# Machine-learning estimates for possibly hypothetical materials

1. Sr$_2$Cu$_6$As$_5$ (space group #143): ML-r2SCAN bulk modulus 76 GPa
2. Hg$_2$Ge$_2$AsP$_3$ (space group #5), chromium atom occupying a germanium lattice site, in the growth environment that most promotes this defect: ML-r²SCAN with HSE06 band edges (remark: further charges may be stable) formation energy with Fermi level in mid gap 1.52 eV